# Approximate values from a learned model for real and hypothetical materials (not simulated directly)

compound	symmetry	case	method	remark	formation energy E_f of the defect with charge +1 for a Fermi level at the top of the valence band [eV]
NbSeCl3	P2/c	S on Cl's site, in the growth that favours it most	ML-r²SCAN+rVV10 with HSE06 band edges	further charges may be stable	0.87